Neural-network predictions for known or invented materials:

1. amorphous Sr38Fe37Si25 oxide: ML-r²SCAN+rVV10 (remark: a learned potential made the glass) ρ 4.11 g/cm³
2. CsGaIn4Pt3 (space group P6/mmm): ML-r²SCAN+rVV10 K0 40.8 GPa
3. AlCaDy4In2 (space group R-3m): ML-r2SCAN meta-GGA modulus of rigidity 29.8 GPa
4. crystalline Hf3VN4/HfSiO4 gate stack, interfacial oxygen 7 nm⁻²: ML-r2SCAN meta-GGA (remark: a learned potential made the glass) work of adhesion Wad for rigid separation 3.53 J/m²